Neural-network predictions for known or invented materials (not calculations).

When Ca₂MnAgN (P4/mmm) is calculated with ML-r2SCAN, the solar absorptance at zero transmittance is 51.8 %.

We ran ML-r2SCAN+rVV10 on Pd₄PTe₂S (P2/m) and found that its solar absorptance at zero transmittance is 35.6 %.

We ran ML-r2SCAN on La3Ni2RhIn3 (P-62m) and found that its solar absorptance at zero transmittance is 42.3 %.

We ran ML-r2SCAN on La₃Ga₁₆Ag₉S₈ (C2/m) and found that its solar absorptance at zero transmittance is 45.5 %.

We ran ML-r2SCAN on Sc₃Be₆In₃B₃₆C (P4/mmm) and found that its solar absorptance at zero transmittance is 58.9 %.

When Sr4Al2N (I41/amd) is calculated with ML-r2SCAN, the solar absorptance at zero transmittance is 56.0 %.

We ran ML-r2SCAN on V8P2Mo (C2/m) and found that its solar absorptance at zero transmittance is 37.6 %.

We ran ML-r2SCAN on YCu₂Zn (Pnma) and found that its solar absorptance at zero transmittance is 37.0 %.

We ran ML-r2SCAN on O4W4Mo3 (I4/mmm) and found that its solar absorptance at zero transmittance is 46.8 %.

When Sc₃NbN₄ (P2/c) is calculated with ML-r2SCAN, the solar absorptance at zero transmittance is 42.8 %.

We ran ML-r2SCAN+rVV10 on americium oxybromide (P4/nmm) and found that its solar absorptance at zero transmittance is 83.9 %.

When Ho₄Zn₄SiBIr₄Pd₄ (I4/mmm) is calculated with ML-r2SCAN, the solar absorptance at zero transmittance is 44.0 %.

When Ti2WZn (P4/mmm) is calculated with ML-r2SCAN, the solar absorptance at zero transmittance is 43.4 %.

We ran ML-r2SCAN on Pd₅InGa₆ (Immm) and found that its solar absorptance at zero transmittance is 32.1 %.

When Y₂Rh₅B₄ (Fmmm) is calculated with ML-r2SCAN, the solar absorptance at zero transmittance is 45.5 %.

When Y₂MnAgN (P4/mmm) is calculated with ML-r2SCAN, the solar absorptance at zero transmittance is 51.7 %.

We ran ML-r2SCAN on BaZrAgIn (I4mm) and found that its solar absorptance at zero transmittance is 47.1 %.

We ran ML-r2SCAN on SrPd₅Bi₃ (Cmcm) and found that its solar absorptance at zero transmittance is 39.8 %.

We ran ML-r2SCAN on RhSn₂ (I4/mcm) and found that its solar absorptance at zero transmittance is 40.9 %.

When Al₃Cu₂Si₃Ir (I4̄m2) is calculated with ML-r2SCAN, the solar absorptance at zero transmittance is 41.9 %.

We ran ML-r2SCAN on Zr5AlPb3 (P63/mcm) and found that its solar absorptance at zero transmittance is 48.6 %.

We ran ML-r2SCAN on Pd₅PtSn₄ (P4/mmm) and found that its solar absorptance at zero transmittance is 33.0 %.

When MgPt4Al3 (P4/mmm) is calculated with ML-r2SCAN, the solar absorptance at zero transmittance is 31.9 %.

When Sc4Sb2AsP (P2/m) is calculated with ML-r2SCAN, the solar absorptance at zero transmittance is 57.2 %.

We ran ML-r2SCAN on ScCrGe (P6₃/mmc) and found that its solar absorptance at zero transmittance is 50.9 %.

We ran ML-r2SCAN+rVV10 on Ba2RaGeO (P4/mmm) and found that its solar absorptance at zero transmittance is 61.4 %.

When ZrCrRu2 (P4/mmm) is calculated with ML-r2SCAN, the solar absorptance at zero transmittance is 39.5 %.

We ran ML-r2SCAN on Mo₃Sb₂ (R3̄m) and found that its solar absorptance at zero transmittance is 45.2 %.

We ran ML-r2SCAN on Ta₄VGe₃ (I4/mcm) and found that its solar absorptance at zero transmittance is 43.5 %.

When Mg₃In₂GaAu₃ (P4/mmm) is calculated with ML-r2SCAN, the solar absorptance at zero transmittance is 19.1 %.

When CaV₂La₆ (P6/mmm) is calculated with ML-r2SCAN, the solar absorptance at zero transmittance is 34.7 %.

We ran ML-r2SCAN on Li₄Al₃CuAg₃Pt₃ (P4/mmm) and found that its solar absorptance at zero transmittance is 23.6 %.